Machine-learning estimates, not calculations

With surrogate HSE, we obtain for the tantalum-fluorine pair (Ta_Ti–F_O) in tetragonal SrTiO3 (space group I4/mcm, #140) an association energy (F_O^+ + Ta_Ti^+ ⇌ (F_O-Ta_Ti)^2+, positive means attraction) of -0.25 eV.

With ML-HSE, we obtain for the carbon-gallium pair (C_i–Ga_Ge) in diamond-cubic Ge (remark: shallow levels aren't counted) a charge-state transition level (+/0) under the CBM of 0.65 eV.

With ML-estimated HSE, we obtain for Cl on O's site next to Sc on Ga's site in beta-Ga2O3 (space group C2/m) an association energy (Cl_O^+ + Sc_Ga^0 ⇌ (Cl_O-Sc_Ga)^+, positive means attraction) of -0.13 eV.

Calculations on the magnesium-gallium pair (Mg_B–Ga_B) in h-BN (space group P6_3/mmc, #194) with ML-HSE (remark: shallow levels aren't counted) yield a charge-state transition level (0/−) referenced to the VBM of 2.33 eV.

With ML-HSE, we obtain for the titanium-cadmium pair (Ti_Si–Cd_Si) in 4H-SiC (space group P6_3mc, #186) (remark: shallow levels aren't counted) a charge-state transition level (0/−) referenced to the VBM of 0.61 eV.

Calculations on barium diffusing interstitially in CaF2 (space group Fm-3m, #225) (fluorite-type, charge state +2) with ML-estimated HSE yield a migration barrier of 2.39 eV.

With estimated r²SCAN, we obtain for molybdenum diffusing interstitially in Al2O3 (space group R-3c, #167) (corundum, charge state +6) a migration barrier of 4.88 eV.

Calculations on the strontium-beryllium pair (Sr_Hf–Be_Zr) in ordered Hf0.5Zr0.5O2 (space group Pc, #7) (an ordered alloy) with surrogate HSE yield an association energy (Be_Zr^2- + Sr_Hf^2- ⇌ (Be_Zr-Sr_Hf)^4-, positive means attraction) of -0.05 eV.

With surrogate HSE, we obtain for Ca on Hf's site next to Cu on Hf's site in monoclinic HfO2 (space group P21/c) an association energy (Ca_Hf^2- + Cu_Hf^2- ⇌ (Ca_Hf-Cu_Hf)^4-, positive means attraction) of -0.36 eV.

Calculations on the hydrogen-phosphorus pair (H_i–P_C) in diamond (C) with estimated HSE yield an association energy (P_C^+ + H_i^- ⇌ (P_C-H_i)^0, positive means attraction) of 1.49 eV.

With ML-predicted HSE, we obtain for the zinc-hafnium pair (Zn_Ga–Hf_Ga) in 3C-GaP an association energy (Hf_Ga^+ + Zn_Ga^- ⇌ (Hf_Ga-Zn_Ga)^0, positive means attraction) of 0.39 eV.

Calculations on the potassium-yttrium pair (K_i–Y_Zr) in monoclinic ZrO2 with surrogate HSE yield an association energy (neutral defects, positive means attraction) of 4.99 eV.

Calculations on the carbon-aluminum pair (C_i–Al_Si) in quartz (SiO2) (space group P3_221, #154) with ML-predicted HSE yield an association energy (neutral defects, positive means attraction) of 3.78 eV.

With ML-HSE, we obtain for the carbon-zinc pair (C_i–Zn_O) in wurtzite ZnO (space group P6_3mc, #186) (remark: shallow levels aren't counted) a charge-state transition level (2+/+) referenced to the VBM of 1.73 eV.

With surrogate HSE, we obtain for In on Al's site next to a vacancy of N in wurtzite AlN (space group P63mc) an association energy (In_Al^0 + V_N^2+ ⇌ (In_Al-V_N)^2+, positive means attraction) of 0.68 eV.

With ML-HSE, we obtain for manganese diffusing interstitially in GaN (space group P6_3mc, #186) (wurtzite, charge state +4) a migration barrier of 1.95 eV.

Calculations on the carbon-zinc pair (C_i–Zn_Y) in cubic Y2O3 with estimated HSE yield an association energy (n-type limit, E_F = E_c, positive means attraction) of -0.47 eV.

With ML-r²SCAN, we obtain for cobalt-vacancy-assisted migration of cobalt-site iodine in CoSi2 (space group Fm-3m, #225) (fluorite-type) a migration barrier of 2.82 eV.

Calculations on the manganese-lithium pair (Mn_i–Li_Ge) in α-quartz GeO2 with ML-HSE (remark: shallow levels aren't counted) yield a charge-state transition level (0/2−) referenced to the VBM of 3.65 eV.

Calculations on La on In's site next to O on P's site in zinc-blende InP (space group F-43m) with ML-HSE (remark: shallow levels aren't counted) yield a charge-state transition level (+/0) referenced to the VBM of 1.12 eV.

With ML-estimated HSE, we obtain for N on O's site next to interstitial Cu in rutile TiO2 (space group P42/mnm) an association energy (neutral defects, positive means attraction) of 2.32 eV.

Calculations on the iron-fluorine pair (Fe_In–F_O) in cubic In2O3 with estimated HSE (remark: shallow levels aren't counted) yield a charge-state transition level (+/0) under the CBM of 0.73 eV.

Calculations on the scandium-niobium pair (Sc_La–Nb_La) in hexagonal La2O3 (space group P-3m1, #164) with ML-estimated HSE yield an association energy (Nb_La^- + Sc_La^0 ⇌ (Nb_La-Sc_La)^-, positive means attraction) of 0.22 eV.

With ML-estimated HSE, we obtain for P on O's site next to S on O's site in α-SnO (space group P4/nmm) (remark: shallow levels aren't counted) a charge-state transition level (2+/+) referenced to the VBM of 0.18 eV.